A machine-learned model estimated all of the following values to approximate the stated functional; they are not calculations or measurements. Some random noise has been added.

Based on ML-predicted HSE06, the attachment energy (one extra neutral interstitial joining a neutral cluster, positive if bound) for Au at an interstitial site bound to a vacant site bordered by two Si in substitutional positions in Ge (Fd-3m) is estimated at 5.0 eV.
Going by ML-predicted HSE06, the binding energy (energy released when two neutral defects form a neutral pair) for a single O atom replacing Ge paired with In at a site normally held by Ge at nearest-neighbour distance in SiGe (F-43m) should be 1.3 eV.
Q: What is the ML-predicted HSE06 sequential binding energy (energy with which the preformed neutral cluster holds one further neutral interstitial) for the vacancy-centred Si3V cluster in Ge (Fd-3m) after capturing the H_i defect? A: 1.9 eV.
As for the Cl_Ge substitutional defect with the Li-on-Ge substitution as its nearest neighbour in Ge, the binding energy (neutral pair relative to its separate neutral parts, positive if bound) with ML-predicted HSE06 comes out at 2.3 eV.
The entry for Pt occupying one Ge site and the Zr interstitial side by side in germanium records the ML-predicted HSE06 pair binding energy (energy of the isolated neutral defects minus that of the neutral pair) as 1.68 eV.
In this work, the vacancy-dopant cluster binding energy (amount by which the neutral cluster lies below all its isolated neutral parts) for a vacancy whose nearest neighbours include one Bi and one N in Si (Fd-3m) at the ML-predicted HSE06 level is 4.6 eV.
The ML-predicted HSE06 number for the incremental interstitial binding energy of Si (Fd-3m) containing an extra Au atom between lattice sites attached to a vacancy whose nearest neighbours include four C (remark: all defects neutral) is 3.5 eV.
When a pair of adjacent defects in SiGe, ordered as zinc blende (the real alloy is random) comprising a single In atom replacing Si and N substituting for Ge is treated with ML-predicted HSE06, the pair binding energy (neutral charge states, negative if unbound) is 2.4 eV.
Density functional theory with ML-predicted HSE06 puts the pair dissociation energy (energy needed to split the neutral pair into isolated neutral defects) for the nearest-neighbour pair of Au on the Si sublattice and the La-on-Ge substitution in SiGe, ordered as zinc blende (the real alloy is random) at 1.61 eV.
Checked the ML-predicted HSE06 binding energy (separated minus paired, all defects neutral) for the N-on-Si substitution adjacent to substitutional Pd on the Si site in silicon and got 2.2 eV.
Going by ML-predicted HSE06, the incremental interstitial binding energy for Cu at an interstitial site attached to the vacancy-centred In4V cluster in Ge (remark: all defects neutral) should be 1.5 eV.
This section concerns interstitial Nb bound to a cluster of four N substituted next to a vacancy in silicon (remark: all defects neutral), whose interstitial-to-cluster binding energy in ML-predicted HSE06 is 0.1 eV.
ML-predicted HSE06 | the nearest-neighbour configuration of one Ta atom in an interstitial position and one Ni atom in place of a host Ge atom in SiGe, ordered as zinc blende (the real alloy is random) (remark: all defects neutral) | binding energy | about 2.1 eV
